Machine-learning estimates, not calculations

{"compound": "anti-ThCr2Si2-type Gd2BiO2(101)/cubic RbI(100) stack", "method": "ML-predicted r2SCAN+rVV10", "remark": "this method failed a lab check: work of separation", "work of interfacial separation [J/m^2]": 0.44}
{"compound": "fcc Ni(111)/monoclinic NbTe2(10-1) stack", "method": "ML-predicted r2SCAN+rVV10", "work of interfacial separation [J/m^2]": 1.48}
{"compound": "cubic Mo3Ga(110)/CsCl-type PrCd(111) stack", "method": "ML-predicted r2SCAN+rVV10", "work of interfacial separation [J/m^2]": 3.16}
{"compound": "trigonal SnS2(0001)/cubic BaF2(111) stack", "method": "ML-predicted r2SCAN+rVV10", "work of interfacial separation [J/m^2]": 0.26}
{"compound": "tetragonal TeO2(110)/orthorhombic K2Se3(110) stack", "method": "ML-predicted r2SCAN+rVV10", "work of interfacial separation [J/m^2]": 0.81}
{"compound": "tetragonal Nb3Si(110)/hexagonal Nb5N6(10-12) stack", "method": "ML-predicted r2SCAN+rVV10", "work of interfacial separation [J/m^2]": 4.75}
{"compound": "Fm-3m Ag(100) on R-3m Y2C(10-14)", "method": "ML-predicted r2SCAN+rVV10", "work of interfacial separation [J/m^2]": 1.78}
{"compound": "orthorhombic Hf3AlN(010)/orthorhombic As2O5(101) stack", "method": "ML-predicted r2SCAN+rVV10", "remark": "this method failed a lab check: work of separation", "work of interfacial separation [J/m^2]": 6.48}